Estimates, from a fitted model

ML-estimated elastic stiffness constant C44 [GPa]
ClC10 = 17.6
TbGdTl = 32.8
MoAs = 132
Y3AlO6 = 68
VN2 = 171
In2Rh = 44.7
Zn5Re3PSe18 = 21.1
Tl3HgSbS4 = 9.3
Cr2Tc3O12 = 28.0
FePtF6 = 39.0
ScCoAl4Ge2 (R-3m, rhombohedral) = 61
ClIZn = 7.0
Ag0.96Sb0.04 = 36.5
NiSi12 = 63
C0.6Si0.4 = 183
Y0.5Sc0.5N = 152
Ge0.4Sn0.6 (Fd-3m, cubic) = 40.0
CeNi2Bi = 35.8
Al0.776Ga0.024Sb6.32In0.88 (Pm-3m, cubic) = 21.9
Y0.99Ca0.01Au5.9 = 32.3